crystalline Mo3Ni on amorphous ZrO2; ML-r2SCAN (remark: a learned potential made the glass); ideal work of separation with unrelaxed surfaces 2.8 J m⁻²
CsNaS in P4/nmm, No. 129, Cs antisite on the S site; ML-DD-RSH-CAM (remark: further charges may be stable); ε(−/0) − E_v 4.3 eV
C7H12RbNO3S in C2, No. 5; ML-r2SCAN+rVV10; average electron effective mass 3 m_0
Pnma PrScO3 (001) with a P42/nmc HfO2 (101) overlayer; ML-r2SCAN+rVV10 (remark: this method failed a lab check); ideal work of separation (W_sep) 2.5 J m⁻²
F-43m CdS (110) contacted by Pm-3m HoRh (110); ML-r2SCAN+rVV10 with HSE06 band edges (remark: this method failed a lab check; 4f levels left out); electron injection barrier -0.2 eV
junction between Ge and In0.125Al0.6875Ga0.1875As0.875P0.125 on a (110) In0.1875Ga0.8125P substrate; ML-HSE06 with spin–orbit coupling (remark: this method failed a lab check); conduction band discontinuity ΔE_c (positive if higher in In0.125Al0.6875Ga0.1875As0.875P0.125) -0.1 eV
LaNi5Ga in P63/mmc, No. 194; ML-r2SCAN; incompressibility 142 GPa
Mn2Be2Ag2SnCl12 in R-3, No. 148; ML-r2SCAN+U+rVV10; predicted energy gap 3.6 eV
AuZn on O-terminated diamond(001); ML-r2SCAN with HSE06 band edges (remark: this method failed a lab check); electron injection barrier 3.4 eV
R-3m NaErS2 (10-14) contacted by P63/mmc Mg (0001); ML-r2SCAN+rVV10 with HSE06 band edges (remark: this method failed a lab check; 4f levels left out); electron injection barrier 0.6 eV
monolayer GaTe on NbN(100); ML-r2SCAN+rVV10; work of separation without relaxation 0.9 J m⁻²
F3Pt13 in P4/mmm, No. 123; ML-r2SCAN; formation energy -0.1 eV per atom
W3Ti on amorphous HfSiO4; ML-r2SCAN (remark: a learned potential made the glass; this method failed a lab check); metal gate effective work function 4.1 eV
Cu4ZrSe4 in I-42m; ML-r2SCAN and r2SCAN+rVV10; total (electronic + ionic) dielectric constant 10
Na14Li21Sb5O30 in Cm; ML-r2SCAN (remark: without LO-TO splitting); ω_max(Γ) 732 1/cm
Ac2InGa2N5 in P21/c, No. 14, neutral N vacancy, under nitrogen-rich conditions; ML-r2SCAN+rVV10; formation enthalpy 1.7 eV